Machine-learning estimates, not calculations

Formula  Case  Theory  Remark  Trap depth E_c − E_t (+1/0) [eV]
baddeleyite-type hafnia  vacant hafnium site complexed with a phosphorus dopant on a hafnium site (VHf–PHf)  estimated hybrid DFT (HSE06)  shallow levels aren't counted  4.12